Zn2Ca2B (C2/c, No. 15) by ML-r2SCAN → unscreened Drude plasma frequency ħω_p 3.2 eV
Co6ZrY (I422, No. 97) by ML-r2SCAN → unscreened Drude plasma frequency ħω_p 3.1 eV
Ga2CoRu4Ni (P4/mmm, No. 123) by ML-r2SCAN → unscreened Drude plasma frequency ħω_p 4.1 eV
W3O (Cmcm) by ML-r2SCAN → unscreened Drude plasma frequency ħω_p 4.5 eV